# Neural-network predictions for materials that may not exist

[ML-HSE06] MgHf4O10 [I4mm]: estimated bandgap energy = 2.01 eV
[ML-HSE06] Bi3SbPdO7 [Pnma]: estimated bandgap energy = 1.77 eV
[ML-HSE06] ZnSc2O4 spinel: estimated bandgap energy = 4.88 eV
[ML-evGW0] zinc-blende yttrium nitride: estimated bandgap energy = 3.31 eV
[ML-HSE06] K3Al5Se8 [P422]: estimated bandgap energy = 3.34 eV
[ML-HSE06] Rh2Mo3O12 [R-3m]: estimated bandgap energy = 2.97 eV
[ML-HSE06] NbSbTe5 [C2]: estimated bandgap energy = 0.37 eV
[ML-HSE06] SrSi2SnPbO7 [P-1]: estimated bandgap energy = 3.82 eV